Estimated by a model fitted to DFT

| crystal | case | functional | pair binding energy (energy cost of separating the pair) for Fermi level at the host's own trapped hole's level [eV] |
|---|---|---|---|
| baddeleyite-type hafnium dioxide | pair made of the K interstitial and a substitutional W impurity at the Hf site | estimated DFT-HSE06 | -0.19 |